Surrogate-model predictions

{"compound": "MgO", "system": "Cl(i) carrying total charge +3, rock-salt", "method": "ML-HSE06", "migration barrier [eV]": 1.68}
{"compound": "ZrO2", "space_group": "P42/nmc", "system": "Mn(i) [+3], tetragonal", "method": "ML-r2SCAN", "rate-limiting migration barrier [eV]": 2.12}
{"compound": "TiO2", "system": "interstitial P carrying total charge -1, anatase", "method": "estimated HSE06", "migration enthalpy [eV]": 1.49}
{"compound": "ZnSe", "space_group": "F-43m", "system": "S_int with charge +2, zinc-blende", "method": "surrogate r2SCAN", "rate-limiting migration barrier [eV]": 0.79}
{"compound": "BeO", "space_group": "P63mc", "system": "Br migration by the interstitial mechanism, wurtzite, charge +3", "method": "surrogate r2SCAN", "diffusion barrier [eV]": 2.53}
{"compound": "SiC", "system": "mobile interstitial La, q = +1, 4H", "method": "ML-estimated r2SCAN", "activation energy for migration [eV]": 2.3}